Learned estimates of DFT results.

ML-DFT (r2SCAN) predicts that Ca2CuUS5 (P1, no. 1) (at a temperature of 300 K) has an isotopically pure lattice thermal conductivity of 1.27 W/(m K).
ML-r²SCAN+U predicts that V2TeO6 (P4_2/mnm, no. 136) (at a temperature of 300 K) has an isotopically pure lattice thermal conductivity of 17.9 W/(m K).
ML-DFT (r2SCAN) gives KSi2Sb3 (C2/c, no. 15) (temperature: 300) a mean lattice thermal conductivity with one isotope of each element at 300 K by the Boltzmann equation in r2SCAN of 0.81 W/(m K).
ML-DFT (r2SCAN) gives Ca(OH)Br (P6_3mc, no. 186) a mean lattice thermal conductivity with one isotope of each element at 300 K by the Boltzmann equation in r2SCAN of 2.95 W/(m K).
ML-DFT (r2SCAN) predicts that Mg31CaO32 (Pm-3m) (at 300 K) has an isotopically pure lattice thermal conductivity of 33 W/(m K).
ML-r²SCAN+rVV10 gives Cs2Lu2Te3Se (R-3m, no. 166) (at a temperature of 300 K) an isotopically pure lattice thermal conductivity of 1.86 W/(m K).
ML-DFT (r2SCAN) gives Y2Hf2O5Se2 (I4_1/a, no. 88) a mean lattice thermal conductivity with one isotope of each element at 300 K by the Boltzmann equation in r2SCAN of 4.2 W/(m K).
ML-DFT (r2SCAN) gives Li6TmPu4Np2CuSe14 (C2/m) a mean lattice thermal conductivity with one isotope of each element at 300 K by the Boltzmann equation in r2SCAN of 1.48 W/(m K).
ML-r²SCAN+rVV10 gives Ca2TeCl2 (P-3m1, no. 164) a mean lattice thermal conductivity with one isotope of each element at 300 K by the Boltzmann equation in r2SCAN of 2.96 W/(m K).
ML-DFT (r2SCAN) gives InSbO4 (I41md) (temperature: 300) a mean lattice thermal conductivity with one isotope of each element at 300 K by the Boltzmann equation in r2SCAN of 19.0 W/(m K).
ML-DFT (r2SCAN) gives AuCrGeS3 (Cmcm, no. 63) (at a temperature of 300 K) an isotopically pure lattice thermal conductivity of 4.1 W/(m K).
ML-DFT (r2SCAN) predicts that Ti2FePtSb2 (I-42d, no. 122) (at a temperature of 300 K) has an isotopically pure lattice thermal conductivity of 10.6 W/(m K).
ML-r²SCAN+rVV10 predicts that Zn2InNSe2 (Cmc2_1, no. 36) (temperature: 300) has a mean lattice thermal conductivity with one isotope of each element at 300 K by the Boltzmann equation in r2SCAN of 10.2 W/(m K).
ML-DFT (r2SCAN) predicts that Mg2GeO4 (Pnnm, no. 58) has a mean lattice thermal conductivity with one isotope of each element at 300 K by the Boltzmann equation in r2SCAN of 12.5 W/(m K).
ML-r²SCAN+rVV10 gives Cs8Na2U3I12O8 (P21) (at 300 K) an isotopically pure lattice thermal conductivity of 0.271 W/(m K).
ML-DFT (r2SCAN) gives CaCd2TeO6 (P2_1/c, no. 14) (temperature: 300) a mean lattice thermal conductivity with one isotope of each element at 300 K by the Boltzmann equation in r2SCAN of 2.46 W/(m K).
ML-DFT (r2SCAN) predicts that Sn2HgGeTe4 (I-4) has a mean lattice thermal conductivity with one isotope of each element at 300 K by the Boltzmann equation in r2SCAN of 0.45 W/(m K).
ML-DFT (r2SCAN) predicts that B2O2S (Cc, no. 9) (temperature: 300) has a mean lattice thermal conductivity with one isotope of each element at 300 K by the Boltzmann equation in r2SCAN of 8.7 W/(m K).
ML-r²SCAN+rVV10 predicts that chalcopyrite AlGaP2 (at a temperature of 300 K) has an isotopically pure lattice thermal conductivity of 51 W/(m K).
ML-r²SCAN+rVV10 predicts that Zr2As4SeS6O3 (P-1) (temperature: 300) has a mean lattice thermal conductivity with one isotope of each element at 300 K by the Boltzmann equation in r2SCAN of 2.00 W/(m K).
ML-DFT (r2SCAN) gives Rb3PrLuZn3P5 (C2/c, no. 15) a mean lattice thermal conductivity with one isotope of each element at 300 K by the Boltzmann equation in r2SCAN of 1.78 W/(m K).
ML-r²SCAN+U predicts that Cd3CoGa8O16 (P-4m2, no. 115) (at a temperature of 300 K) has an isotopically pure lattice thermal conductivity of 12.0 W/(m K).
ML-r²SCAN+rVV10 predicts that InF3 (C2/m, no. 12) (at a temperature of 300 K) has an isotopically pure lattice thermal conductivity of 2.86 W/(m K).
ML-DFT (r2SCAN) predicts that SrCa3SeN2 (Cm, no. 8) (at a temperature of 300 K) has an isotopically pure lattice thermal conductivity of 2.85 W/(m K).
ML-r²SCAN+U predicts that RbFe(ClO4)2 (P-3, no. 147) (at a temperature of 300 K) has an isotopically pure lattice thermal conductivity of 1.16 W/(m K).
ML-r²SCAN+rVV10 gives Ag3NbSe4 (P-43m) (at 300 K) an isotopically pure lattice thermal conductivity of 1.89 W/(m K).
ML-r²SCAN+rVV10 predicts that BaYCuSe3 (Cmcm, no. 63) (at a temperature of 300 K) has an isotopically pure lattice thermal conductivity of 2.27 W/(m K).
ML-DFT (r2SCAN) gives Nd2Ti3O8I2 (Pbcn, no. 60) (at a temperature of 300 K) an isotopically pure lattice thermal conductivity of 2.32 W/(m K).
ML-DFT (r2SCAN) predicts that Ba2AgGaS4 (P2_1/m, no. 11) (at a temperature of 300 K) has an isotopically pure lattice thermal conductivity of 0.66 W/(m K).
ML-r²SCAN+rVV10 predicts that Mg2Sn2As3P (I-42d) (temperature: 300) has a mean lattice thermal conductivity with one isotope of each element at 300 K by the Boltzmann equation in r2SCAN of 13.7 W/(m K).
ML-DFT (r2SCAN) gives FeAs4 (P2_1/c, no. 14) a mean lattice thermal conductivity with one isotope of each element at 300 K by the Boltzmann equation in r2SCAN of 13.6 W/(m K).
ML-r²SCAN+U predicts that BaMoAsO6 (P312) (at 300 K) has an isotopically pure lattice thermal conductivity of 3.8 W/(m K).